# A fitted model's guesses

With ML-r2SCAN, we obtain for the (100) facet of cubic Sr4O3 (Pm-3m, no. 221) an adsorption energy of F by r2SCAN of -3.2 eV.